Task: estimate the ML-RPBE result for the (001) surface of Ta4NbC4 in I4/m.
Answer: O adsorption energy (RPBE) -1.4 eV

Task: estimate the ML model of the study of adsorption in HSE06+D4 (starting from r2SCAN+rVV10's structures) result for a (2-1-12)-oriented GaSiTe$_3$ surface in P-31m.
Answer: energy of adsorption of CO from the D4-corrected HSE06 hybrid functional -0.3 eV